Estimated by a model fitted to DFT

Task: estimate the ML-estimated HSE06 result for the Sn_C-N_i complex in 4H-SiC.
Answer: binding energy (positive if they attract) (Sn_C(+1) + N_i(+1) → Sn_C–N_i(+2)) 0.56 eV